A fitted model's guesses for real and hypothetical materials:

ML-r2SCAN+U+rVV10 and HSE06 gives NiZn5O12 in C2/m a static ε_r of 11.

ML-r2SCAN and r2SCAN+rVV10 gives Ba3In2P4 in Pnnm a static ε_r of 18.

ML-r2SCAN and r2SCAN+rVV10 predicts that In2Ga4Ag6Se9S3 in C2, #5 has a static ε_r of 11.

ML-DFT-r2SCAN predicts that Sr3AlP3 in Pnma, #62 has a static ε_r of 15.

ML-DFT-r2SCAN predicts that YScMoO6 in P-31c, #163 has a static ε_r of 44.

ML-r2SCAN and r2SCAN+rVV10 gives Sr3Mg2S6 in R-3m, #166 a static ε_r of 11.

ML-r2SCAN, with HSE06's ε∞ predicts that Co5O8 in C2/m, #12 has a static ε_r of 11.

ML-r2SCAN+U and HSE06 predicts that Ba2CrNiO6 in Fm-3m has a static ε_r of 32.

ML-r2SCAN+U and HSE06 predicts that Ca2Fe2O5 in Pbcm has a static ε_r of 18.

ML-r2SCAN and r2SCAN+rVV10 predicts that Rb2NaRhBr6 in P-3m1, #164 has a static ε_r of 6.0.

ML-DFT-r2SCAN predicts that HfPdTeO6 in P312, #149 has a static ε_r of 14.

ML-DFT-r2SCAN gives BaCaGa4O8 in P21 a static ε_r of 11.